Estimated by a model fitted to DFT

Q: What does estimated r2SCAN give for Au migration by the interstitial mechanism in YF3 in Pnma (orthorhombic, charge +3)?
A: The migration barrier is 1.99 eV.

Task: estimate the surrogate HSE06 result for As on O's site next to C on Ti's site in antiferrodistortive SrTiO3.
Answer: complex binding energy with E_F at the host's own trapped hole's level 2.32 eV

Task: estimate the ML-HSE06 result for the Be_Hf-Cu_Hf pair in m-HfO2.
Answer: fixed-charge binding energy for Be_Hf(-2) + Cu_Hf(-3) → Be_Hf–Cu_Hf(-5) -0.67 eV

Q: What does surrogate HSE06 give for tin in place of one scandium atom paired with an extra, interstitial fluorine atom in cubic Sc2O3?
A: The binding energy (positive if they attract) (between neutral defects) is 3.91 eV.

Task: estimate the surrogate HSE06 result for the +2 state of Co in interstitial configuration in ZnSe in F-43m (zinc-blende).
Answer: migration barrier 0.46 eV

Task: estimate the estimated r2SCAN result for the O_Si-V_Si pair in charge state -2 in SiC in P63mc (4H).
Answer: migration barrier 6.33 eV

Task: estimate the estimated r2SCAN result for mobile interstitial Ca with charge +2 in zinc-blende CdTe.
Answer: kinetic barrier to long-range diffusion 0.97 eV

Q: What does ML-HSE06 give for one Mg atom in place of a host W atom in the first coordination shell of a single Al atom replacing W in tungstenite (WS2) in P63/mmc?
A: The complex binding energy with E_F at the conduction band's bottom is -1.96 eV.

Task: estimate the ML-predicted HSE06 result for an empty N lattice site adjacent to Mg at a site normally held by B in cubic BN.
Answer: fixed-charge binding energy for Mg_B(-1) + v_N(+1) → Mg_B–v_N(0) 3.03 eV

Task: estimate the surrogate HSE06 result for the 1NN complex of Na on the Ge sublattice with Sn on the Ge sublattice in rutile GeO2.
Answer: stabilization energy of the pair in Na_Ge(0) + Sn_Ge(0) → Na_Ge–Sn_Ge(0) 0.15 eV

Task: estimate the surrogate HSE06 result for a Ga_Zr substitution beside substitutional As on the O sublattice in HfZrO4 in Pc (an ordered alloy).
Answer: association energy for As_O(+5) + Ga_Zr(-1) → As_O–Ga_Zr(+4) 2.77 eV

Q: What does ML-estimated HSE06 give for one Mn atom in place of a host Ga atom and Fe occupying one Ga site on neighbouring sites in wurtzite GaN (remark: shallow levels aren't counted)?
A: The +1/0 thermodynamic level below the CBM is 2.28 eV.

Q: What does ML-r2SCAN give for S_int(+2) in GaP in F-43m (zinc-blende)?
A: The migration barrier is 1.37 eV.

Task: estimate the surrogate HSE06 result for one Si atom in place of a host Mo atom with the F_S substitutional defect as its nearest neighbour in bulk 2H-MoS2.
Answer: binding energy of the complex formed via F_S(+1) + Si_Mo(-1) → F_S–Si_Mo(0) 1.19 eV

Q: What does ML-HSE06 give for La at a site normally held by Ga adjacent to C substituting for O in β-Ga2O3?
A: The fixed-charge binding energy for C_O(+4) + La_Ga(0) → C_O–La_Ga(+4) is -0.07 eV.

Q: What does estimated HSE06 give for Cd at a site normally held by Ga adjacent to Ta on the Ga sublattice in zinc-blende GaAs (remark: shallow levels aren't counted)?
A: The 0/-1 level relative to the VBM is 1.22 eV.

Q: What does surrogate HSE06 give for the Zr_Si-C_i pair in α-quartz SiO2?
A: The charge-conserving binding energy for Zr_Si(0) + C_i(+1) → Zr_Si–C_i(+1) is 0.52 eV.

Q: What does ML-estimated HSE06 give for C on O's site next to a vacancy of Mg in rock-salt MgO?
A: The fixed-charge binding energy (q = +4) is 5.57 eV.

Q: What does ML-HSE06 give for a complex of the Ta-on-Al substitution and the W_Al substitutional defect at nearest-neighbour separation in α-Al2O3 in R-3c (remark: shallow levels aren't counted)?
A: The +2/+1 charge-state transition energy above the VBM is 4.47 eV.

Task: estimate the estimated r2SCAN result for Re(C) diffusing via V(C) in TiC in Fm-3m (rock-salt).
Answer: migration barrier 4.59 eV

Q: What does ML-HSE06 give for an extra, interstitial iron atom beside tin replacing a germanium atom in germanium?
A: The association energy for Sn_Ge(0) + Fe_i(0) → Sn_Ge–Fe_i(0) is 0 eV.

Task: estimate the ML-HSE06 result for the Si vacancy beside Na at a Hf site in HfSiO4 in I41/amd.
Answer: binding energy with the Fermi level at the valence band's top 1.23 eV

Q: What does ML-estimated HSE06 give for interstitial N next to interstitial vanadium (V, which isn't a vacancy) in diamond cubic Si in Fd-3m (remark: shallow levels aren't counted)?
A: The (+1/0) level relative to the valence band maximum is 0.7 eV.

Task: estimate the estimated HSE06 result for Ge migration by the vacancy mechanism in ZnO in P63mc (wurtzite, on Zn's site, paired with a vacancy of Zn, charge -2).
Answer: energy barrier for diffusion (excluding formation) 1.37 eV